A fitted model's guesses for known or invented materials.

[ML-r2SCAN+U] Ca4Mn9GeO20 (Cmc21): hole mass = 10 m_e
[ML-r2SCAN+rVV10] Be1 Ge1 Na2 O4 (Pc): static permittivity = 6.1
[ML-r2SCAN+rVV10 with HSE06 band edges] film of Ir (111) (Fm-3m) on RbLuO2 (0001) (R-3m) (remark: this method failed a lab check): electron barrier = 4.3 eV
[ML-HSE06+SOC] In0.375Ga0.625As0.875Sb0.125/AlAs interface grown on InP(001) (remark: this method failed a lab check): hole barrier from the first layer into the second = 0.6 eV
[ML-r2SCAN+rVV10] K3Sc2Sn3Hg3Pt6 (F-43m), (110) surface: surface energy = 0.8 J/m2
[ML-DFT-r2SCAN] Al3 Ga3 Rh9 Sr3 V5 (R3m): plasma frequency = 1.6 eV
[ML-DFT-r2SCAN] V2RuIr (Immm): phonon-limited resistivity at 300 K = 27 μΩ cm
[an ML model of a dielectric-dependent hybrid+SOC] Ba0.5Sr0.5HfO3/CaHfO3 interface grown on LaInO3(001) (remark: this method failed a lab check): electron barrier from the first layer into the second = 0.6 eV
[ML-HSE06+SOC] Al0.75Ga0.25N/In0.25Al0.6875Ga0.0625N on AlN(0001) (remark: this method failed a lab check): hole barrier from the first layer into the second = -0.6 eV
[ML-r2SCAN+U] Co1 O6 Pb1 Sc2 (R3): mean electron mass = 0.6 m_e
[ML-DFT-r2SCAN] Co3 Ge2 Ti2 (R3m): phonon-limited resistivity at 300 K = 156 μΩ cm
[ML-r2SCAN+rVV10 with HSE06 band edges] film of Sr2Ru3O10 (10-1) (C2/m) on GaAs (100) (F-43m), lattice match 2 (remark: this method failed a lab check): electron barrier = 1.2 eV
[ML-DFT-r2SCAN] C5H8O5N2 (P-1), (111) surface: surface energy = 0.2 J/m2
[ML-DFT-r2SCAN] F14 H2 Mn8 S21 Te3 Y16 (Pnma): predicted band gap = 1.5 eV
[ML-DFT-r2SCAN] YRh/6H-SiC (000-1): interface energy = 1.3 J/m²
[ML-r2SCAN+rVV10] Ia-3 La2O3(110) on F-43m TiPtGe(100) (remark: this method failed a lab check): work of separation = 1.7 J/m²
[ML-r2SCAN+rVV10] Ca4 In1 N3 (0001) (P63/mmc): work function = 3.5 eV
[ML-r2SCAN+rVV10] SnSe2 (0001) (P-3m1)/InBi (001) (P4/nmm) interface (remark: this method failed a lab check): work of separation = 0.3 J/m²
[ML-r2SCAN+rVV10] Al1 Ba2 S2 Sb1 (100) (Pnma): surface energy = 0.6 J/m2
[ML-r2SCAN with HSE06's shift] amorphous silicon-tellurium (59 at.% Si and 41 at.% Te) (remark: a learned potential made the glass; this method failed a lab check): predicted Tauc gap = 1.1 eV
[ML-r2SCAN+rVV10] Ba9BeCdPo6Se5 (R3m): bulk modulus = 31 GPa
[ML-r2SCAN+U] Mg2 N7 Sb2 (P-1): hole mass = 2.5 m_e
[ML-DFT-r2SCAN] cubic double perovskite Ba2ErTaO6: electronic permittivity by r2SCAN = 4.3
[ML-BEEF-vdW, on RPBE's structures] Ca1 Cu4 Ge4 Y1 (103) (P4/mmm): adsorption energy of S by BEEF-vdW = -1.4 eV